Machine-learning estimates, not calculations

V2AlC (0001) [P63/mmc]/K3Sb (0001) [P63/mmc] interface; ML-predicted r2SCAN+rVV10 (remark: this method failed a lab check: work of separation); work of separation (WoS) 0.82 J/m^2
P6/mmm YB2(10-11) on Pm-3m NdCd(111); ML-predicted r2SCAN+rVV10; work of separation (WoS) 2.18 J/m^2
YPd3 (100) [Pm-3m]/Ti2GaN (0001) [P63/mmc] interface; ML-predicted r2SCAN+rVV10; work of separation (WoS) 4.68 J/m^2
Hf2Ge (101) [I4/mcm]/NdGa2 (10-12) [P6/mmm] interface; ML-predicted r2SCAN+rVV10; work of separation (WoS) 2.55 J/m^2
CuPd (110)–BaF2 (111) interface; ML-predicted r2SCAN+rVV10 (remark: this method failed a lab check: a work of adhesion's change between two substrates); interfacial cleavage energy 0.63 J/m^2
I4/mmm TaNi2(112) on P63/mmc GaSe(0001); ML-predicted r2SCAN+rVV10 (remark: this method failed a lab check: work of separation); work of separation (WoS) 1.09 J/m^2
Ir2Si (010) [Pnma]/CoB (210) [Pnma] interface; ML-predicted r2SCAN+rVV10; work of separation (WoS) 4.1 J/m^2
Nd2O2Se (0001) [P-3m1]/MgO (100) [Fm-3m] interface; ML-predicted r2SCAN+rVV10; work of separation (WoS) 0.83 J/m^2